POAt [P4/nmm, no. 129] by ML-r2SCAN+rVV10 shifted to the HSE06 gap -> direct absorption edge (α = 10 μm⁻¹) 2.07 eV